ML-r2SCAN meta-GGA predicts that Sm3NiAlS7 (P63) (at 300 K) has a median velocity of the phonons responsible for heat conduction of 2.41 km/s.